Surrogate-model predictions.

ML-r2SCAN meta-GGA run on CsNa3Se2 (C2/m) (remark: without LO-TO splitting) finished: ω_max(Γ) = 204 cm-1
ML-r2SCAN meta-GGA run on RbScO₂ (P6₃/mmc) (remark: without LO-TO splitting) finished: ω_max(Γ) = 566 cm-1
ML-r²SCAN+rVV10 run on KNaCaMoO4 (P-1) (remark: without LO-TO splitting) finished: ω_max(Γ) = 679 cm-1
ML-r2SCAN meta-GGA run on Sr₄PdCu₃ (Pmm2) (remark: without LO-TO splitting) finished: ω_max(Γ) = 171 cm-1